Learned estimates of DFT results (not simulated directly)

When NiCrCaP$_{2}$ (I-4m2, #119) is calculated with ML-r²SCAN, the rms Fermi velocity ⟨v_F²⟩^(1/2) is 4.30 ×10⁵ m/s.